crystal  symmetry  method  mean electron effective mass [m_e]
monoclinic SrGaTaO5  C2/c, No. 15  ML-DFT (r2SCAN)  0.86
monoclinic Tl3Ge2PaS6  C2/m, No. 12  ML-r²SCAN+rVV10  9.5
rhombohedral HfW2O8  R-3m, No. 166  ML-r²SCAN, without spin-orbit coupling, over all directions  1.02
monoclinic AlIn4GaAs6  C2, No. 5  ML-r²SCAN+rVV10  0.059
trigonal Zn2(PO4)(OCl)  P321, No. 150  ML-DFT (r2SCAN)  0.50
tetragonal Li2HgGeSe4  I-4, No. 82  ML-DFT (r2SCAN)  0.254
triclinic C13H13NO3S  P-1, No. 2  ML-r²SCAN+rVV10  7.2
triclinic In7CoBr12  P1, No. 1  ML-r²SCAN+rVV10  11.3
hexagonal LuAlS3  P63cm, No. 185  ML-DFT (r2SCAN)  0.63
triclinic H15WC7S9N2O  P-1, No. 2  ML-r²SCAN+rVV10  6.7
triclinic (C6H4O2)(C6I2F4)  P-1, No. 2  ML-r²SCAN+rVV10  3.7
KGaBSe4S2  Cm  ML-r²SCAN+rVV10  1.02